- trigonal Na₂Ti₄O₉ (sodium tetratitanate) in #165: ML-DFT (r2SCAN) average electron effective mass 5.8 m₀